Estimated by a model fitted to DFT

When P213 PtAl(110) on I4/mmm Ca4Bi2O(001) is calculated with ML-estimated r2SCAN+rVV10 (remark: this method failed a lab check: work of separation), the work of separation is 1.44 J/m².

We ran ML-estimated r2SCAN+rVV10 on a Nb(110)/NiSb(10-10) junction and found that its work of separation is 2.53 J/m².